Values estimated by a neural network for real and hypothetical materials (not first-principles results):

LaYO3 (lanthanum yttrium oxide) [P21/c] by ML-HSE => estimated band-gap energy 5.94 eV
P-4m2 AlGaAs2(100) [zincblende (110)]/R-3c Zr3O(0001) junction by ML-r²SCAN+rVV10 (remark: this method failed a lab check) => work per unit area to separate the interface into two free surfaces 2.90 J/m2
Mg4SnGe11Se24 [P2] by ML-r²SCAN+rVV10 => K0 30.9 GPa
Ca3Zn2HgS2O4 [P21] by ML-r²SCAN => estimated band-gap energy 2.03 eV
V3Sb contact to 4H-SiC(0001) by ML-r²SCAN => interfacial energy γ 1.88 J/m2
BaPtSi3 (barium platinum silicide) [I4mm] by ML-r²SCAN, quasi-harmonic to first order => αV/3 at 300 K (r2SCAN) 12.4 ×10⁻⁶ K⁻¹
Ag-Co-Pd compound Ag4CoPd [P4/mmm] by ML-r²SCAN => K0 121 GPa
Rb2IF7 [C2/c] by ML-r²SCAN => total (electronic + ionic) dielectric constant 7.4
Rh(111)/Ta2C(01−12) (anti-CdI2 structure) stack by ML-r²SCAN+rVV10 (remark: this method failed a lab check) => reversible work per unit area to separate the interface into two free surfaces 4.76 J/m2
C:H glass (11 at.% H, 2.910 g/cm3) by ML-r²SCAN+rVV10 (remark: a learned potential made the glass) => elastic modulus 619 GPa
Pb contact to F-terminated diamond(111) by ML-r²SCAN with HSE06 band edges (remark: this method failed a lab check) => φBn 0.74 eV
Ti-Ta-Pt compound Ti2TaPt5 [Ibam] by ML-r²SCAN => room-temperature resistivity 44.0 micro-ohm cm